Surrogate-model predictions

According to surrogate HSE06, Ga on P's site next to Ga on P's site in zinc-blende InP has a binding energy for Ga_P(+1) + Ga_P(+1) → Ga_P–Ga_P(+2) of 1.03 eV. According to ML-HSE06, a Si_O substitution beside substitutional Lu on the Hf sublattice in monoclinic HfO2 in P21/c has a complex binding energy with E_F at mid-gap of 1.01 eV.